triclinic C₁₈H₂₀As₂O₄S₂ (P1̄, triclinic) / ML-r2SCAN+rVV10 / bulk modulus B 10 GPa
Sr2Mn(CO3)F5 (P21/c) / ML-r2SCAN+U / bulk modulus B 56 GPa
monoclinic LiCr₂SiNi₂Te₆ (C2, monoclinic) / ML-r2SCAN+rVV10 / bulk modulus B 50 GPa
tetragonal Pr₃RuIn₅ intermetallic (I4/mmm, tetragonal) / ML-r²SCAN / bulk modulus B 66 GPa
orthorhombic HfAgZnSi (hafnium silver zinc silicide) (Pmmm, orthorhombic) / ML-r²SCAN / bulk modulus B 127 GPa
monoclinic Sb₃NiCu₃ (C2/m, monoclinic) / ML-r²SCAN / bulk modulus B 91 GPa
Ru3ZnSi2 (P4/mmm) / ML-r²SCAN / bulk modulus B 247 GPa
tetragonal Ac₂Sb (actinium antimonide) (I4/mmm, tetragonal) / ML-r2SCAN+rVV10 / bulk modulus B 44 GPa